Machine-learning estimates, not calculations

crystal & method & work of separation [J/m²] \\
\hline
Pm-3m ScPt3(100) on P6/mmm ScB2(0001) & estimated r2SCAN+rVV10 & 5.4 \\